Properties predicted by machine learning for known or invented materials

formula & symmetry & theory & bulk modulus divided by modulus of rigidity \\
\hline
Th4Bi2IrPd & Fmm2 & ML-r²SCAN+rVV10 & 2.87 \\
K2AgBr3 & Pnma & ML-r²SCAN+rVV10 & 2.30 \\
TlCu2VO5 & P4mm & ML-r²SCAN+U & 2.38 \\
MgCo2(AsO4)2 & P21/c & ML-r²SCAN+U & 2.06 \\